{"compound": "Sr3CaTe4", "space_group": "P-43m", "method": "ML-r²SCAN+rVV10", "remark": "without LO-TO splitting", "highest-frequency Γ mode without LO–TO splitting [cm^-1]": 174}
{"compound": "BaGa5", "space_group": "P6/mmm", "method": "ML-r²SCAN", "remark": "without LO-TO splitting", "highest-frequency Γ mode without LO–TO splitting [cm^-1]": 200}
{"compound": "NaCaAuInO4", "space_group": "Imma", "method": "ML-r²SCAN", "remark": "without LO-TO splitting", "highest-frequency Γ mode without LO–TO splitting [cm^-1]": 609}
{"compound": "Zn30NiFeO32", "space_group": "P4/mmm", "method": "ML-r²SCAN+U", "remark": "without LO-TO splitting", "highest-frequency Γ mode without LO–TO splitting [cm^-1]": 566}
{"compound": "CuCdGaS3", "space_group": "C2221", "method": "ML-HSE06", "remark": "without LO-TO splitting", "highest-frequency Γ mode without LO–TO splitting [cm^-1]": 369}
{"compound": "LiBaYS3", "space_group": "Cmcm", "method": "ML-r²SCAN+rVV10", "remark": "without LO-TO splitting", "highest-frequency Γ mode without LO–TO splitting [cm^-1]": 408}
{"compound": "Ho2O3", "space_group": "Amm2", "method": "ML-PBE0", "remark": "without LO-TO splitting", "highest-frequency Γ mode without LO–TO splitting [cm^-1]": 604}
{"compound": "NaBa3AmO6", "space_group": "R-3c", "method": "ML-r²SCAN", "remark": "without LO-TO splitting", "highest-frequency Γ mode without LO–TO splitting [cm^-1]": 546}